Predictions of a model fitted to DFT for materials that may not exist (not simulated directly):

Fm3̄m potassium oxide (111) on I4₁/amd BaCu₂O₂(100) by ML-r2SCAN+rVV10 (remark: this method failed a lab check) → work of separation per unit area 0.78 J m-2
F4̄3m gallium arsenide (110) on R3̄m GST124(0001), lattice match 2 by ML-r2SCAN+rVV10 (remark: this method failed a lab check) → work of separation per unit area 0.28 J m-2
Fm3̄m palladium(111) on 6H silicon carbide (101̄0) by ML-r2SCAN+rVV10 (remark: this method failed a lab check) → work of separation per unit area 3.91 J m-2
P4/nmm CuMnAs(001) on R-3 CaPtF6(01-12) by ML-r2SCAN+rVV10 (remark: this method failed a lab check) → work of separation per unit area 1.87 J m-2
P4₂/nmc Nb₄O₅(100) on P3̄m1 ThCu₂P₂(0001) by ML-r2SCAN+rVV10 (remark: this method failed a lab check) → work of separation per unit area 2.27 J m-2
P4̄m2 AlInAs₂(100) [zincblende (110)] on Fm3̄m magnesium oxide (100) by ML-r2SCAN+rVV10 (remark: this method failed a lab check) → work of separation per unit area 0.51 J m-2
Pn3̄m SiC₂N₄(111) on R3̄c gallium oxide (0001) by ML-r2SCAN+rVV10 (remark: this method failed a lab check) → work of separation per unit area 1.25 J m-2
P4/nmm SrHBr(001) on P63/mmc Ru(0001) by ML-r2SCAN+rVV10 (remark: this method failed a lab check) → work of separation per unit area 0.84 J m-2
P6₃/mmc AuSn(0001) on R3̄m KYS₂(101̄4), lattice match 3 by ML-r2SCAN+rVV10 (remark: this method failed a lab check) → work of separation per unit area 0.78 J m-2
Im3̄m lithium(110) on P4/nmm CuMnAs(001) by ML-r2SCAN+rVV10 (remark: this method failed a lab check) → work of separation per unit area 2.21 J m-2
P4/mmm TiAlN₂(001) [rock salt (100)] on R3̄m magnesium cyanamide (011̄2) by ML-r2SCAN+rVV10 (remark: this method failed a lab check) → work of separation per unit area 0.90 J m-2
R3̄m NaHoS₂(101̄4) on Pnma nickel monosilicide (001) by ML-r2SCAN+rVV10 (remark: this method failed a lab check) → work of separation per unit area 1.13 J m-2
Fm3̄m SnF₃(110) on P2₁/m zirconium trisulfide (001), lattice match 2 by ML-r2SCAN+rVV10 (remark: this method failed a lab check) → work of separation per unit area 0.13 J m-2
P31c silicon nitride (101̄0) on P6₃/mmc magnesium(0001) by ML-r2SCAN+rVV10 (remark: this method failed a lab check) → work of separation per unit area 2.42 J m-2
P2₁/c tantalum oxynitride (100) on P2₁3 RuGe(100) by ML-r2SCAN+rVV10 (remark: this method failed a lab check) → work of separation per unit area 1.49 J m-2
I4̄2d copper aluminum ditelluride (110) on P2₁/m hafnium triselenide (001) by ML-r2SCAN+rVV10 (remark: this method failed a lab check) → work of separation per unit area 0.22 J m-2
Pm3̄m potassium auride oxide (110) on F4̄3m indium phosphide (110) by ML-r2SCAN+rVV10 (remark: this method failed a lab check) → work of separation per unit area 0.45 J m-2
Pnnm chromium tetraboride (101) on I4̄2d magnesium germanium arsenide (001) by ML-r2SCAN+rVV10 (remark: this method failed a lab check) → work of separation per unit area 1.94 J m-2
Fm3̄m lead fluoride (110) on P4/nmm AgLaOS(102) by ML-r2SCAN+rVV10 (remark: this method failed a lab check) → work of separation per unit area 0.80 J m-2
Imma silicon triboride (010) on R3̄ zinc hexafluorostannate (011̄2) by ML-r2SCAN+rVV10 (remark: this method failed a lab check) → work of separation per unit area 1.84 J m-2
F-43m CdSe(110) on P42/mnm SnO2(100), fit 4 by ML-r2SCAN+rVV10 (remark: this method failed a lab check) → work of separation per unit area 0.60 J m-2
P4/nmm BiOBr(001) on Fdd2 Sr3P4(010) by ML-r2SCAN+rVV10 (remark: this method failed a lab check) → work of separation per unit area 0.39 J m-2
P63/mmc Hf(10-10) on P212121 Ag2SiO3(001) by ML-r2SCAN+rVV10 (remark: this method failed a lab check) → work of separation per unit area 4.06 J m-2
Pm3̄m cobalt aluminide (110) on R3̄m RbHoSe₂(101̄4) by ML-r2SCAN+rVV10 (remark: this method failed a lab check) → work of separation per unit area 0.95 J m-2